Estimated by a model fitted to DFT

formula	system	theory	remark	(+/2+) CTL below the CBM [eV]
3C-SiC	fluorine-bismuth pair (F_{Si}–Bi_{C})	ML-DFT-HSE06	shallow levels aren't counted	1.21